# Surrogate-model predictions for possibly hypothetical materials (not calculations)

- Li(110)/Si-terminated CoSi(111): ML-r²SCAN+rVV10 (remark: this method failed a lab check) work of separation 2.5 J m-2
- InAs0.8125Sb0.1875/InP0.3125Sb0.6875 on GaSb(001): ML-HSE06 + spin-orbit coupling (remark: this method failed a lab check) valence band discontinuity ΔEv (positive if higher in InAs₀.₈₁₂₅Sb₀.₁₈₇₅) -0.4 eV
- single-layer PdSe₂/Ag(110): ML-r²SCAN+rVV10 with HSE06 band edges (remark: this method failed a lab check) φBn 0.7 eV
- LaPt3Zn2 (P6/mmm), (20-21) surface: ML-r2SCAN WF 3.9 eV